ML estimates for real and hypothetical materials (not calculations).

crystal; functional; remark; ideal work of separation [J/m2]
film of Ni (111) on RuSi (110) (caesium chloride type); ML-r2SCAN+rVV10; this method failed a lab check; 4.22
film of Ir (111) on TaB (111) (CrB type); ML-r2SCAN+rVV10; this method failed a lab check; 5.37
Ru(0001) on V-ended SrVO3(001) (cubic perovskite structure); ML-r2SCAN+rVV10; this method failed a lab check; 2.33
film of In (101) on SrO (110) (rock salt type); ML-r2SCAN+rVV10; this method failed a lab check; 1.27
film of Bi (0001) on InTaO4 (−111) (wolframite type); ML-r2SCAN+rVV10; this method failed a lab check; 0.40
film of CuPd (110) on SnO2 (110) (rutile type); ML-r2SCAN+rVV10; this method failed a lab check; 1.63
CuPd(110) on RuB2(210) (ruthenium diboride structure); ML-r2SCAN+rVV10; this method failed a lab check; 3.43
CuZn(110) on KTaO3(110) (cubic perovskite structure); ML-r2SCAN+rVV10; this method failed a lab check; 0.73
film of Sb (0001) on B-ended TiB2 (0001) (aluminium diboride type); ML-r2SCAN+rVV10; this method failed a lab check; 1.43
film of Au (111) on Mg-ended KMgF3 (001) (cubic perovskite type); ML-r2SCAN+rVV10; this method failed a lab check; 0.48
film of Ta (110) on BN (0001) (layered boron nitride structure); ML-r2SCAN+rVV10; this method failed a lab check; 0.43
film of Tl (0001) on LiAlO2 (100) (γ-LiAlO2 type); ML-r2SCAN+rVV10; this method failed a lab check; 0.35
film of Cu (111) on PbWO4 (001) (scheelite type); ML-r2SCAN+rVV10; this method failed a lab check; 0.65
film of Al (001) on MoC (10−11) (tungsten carbide type); ML-r2SCAN+rVV10; this method failed a lab check; 3.31
film of NiAl (110) on ZnO (11−20) (wurtzite type); ML-r2SCAN+rVV10; this method failed a lab check; 1.58
film of Al3Sc (111) on SiO2 (111) (α-cristobalite structure); ML-r2SCAN+rVV10; this method failed a lab check; 0.79
film of Pt (111) on N-ended TaN (0001) (tungsten carbide structure); ML-r2SCAN+rVV10; this method failed a lab check; 2.61
Pt3Sn(111) on Pt2Si(100) (ThH2 structure); ML-r2SCAN+rVV10; this method failed a lab check; 3.04
film of RuAl (110) on HfGeO4 (112) (scheelite type); ML-r2SCAN+rVV10; this method failed a lab check; 2.03
AgMg(110) on Al2O3(0001) (corundum structure); ML-r2SCAN+rVV10; this method failed a lab check; 1.49
film of Co (0001) on LaAlO3 (10−10) (rhombohedral perovskite type); ML-r2SCAN+rVV10; this method failed a lab check; 1.17
film of Bi (0001) on ZnAl2O4 (001) (spinel type); ML-r2SCAN+rVV10; this method failed a lab check; 0.36
film of CuAu (101) on LaAlO3 (10−14) (rhombohedral perovskite type); ML-r2SCAN+rVV10; this method failed a lab check; 1.01
film of CuZn (110) on CaO (110) (rock salt type); ML-r2SCAN+rVV10; this method failed a lab check; 1.51
film of Os (0001) on CaSnO3 (001) (orthorhombic perovskite type); ML-r2SCAN+rVV10; this method failed a lab check; 2.28
film of TiAl (101) on Ga2O3 (100) (β-gallia structure); ML-r2SCAN+rVV10; this method failed a lab check; 1.30
film of Pd (111) on ThO2 (111) (fluorite type); ML-r2SCAN+rVV10; this method failed a lab check; 1.33
film of Ir (111) on Ta3N5 (110) (pseudobrookite type); ML-r2SCAN+rVV10; this method failed a lab check; 2.05
film of Sr (111) on Al2O3 (11−20) (corundum structure); ML-r2SCAN+rVV10; this method failed a lab check; 1.27
film of In (101) on Pd2Si (10−11) (Fe2P type); ML-r2SCAN+rVV10; this method failed a lab check; 1.91
film of Zr (0001) on TaN-ended Ta2N (−12−11) (ε-Fe2N type); ML-r2SCAN+rVV10; this method failed a lab check; 4.14
film of CoAl (110) on ZnAl2O4 (001) (spinel type); ML-r2SCAN+rVV10; this method failed a lab check; 0.99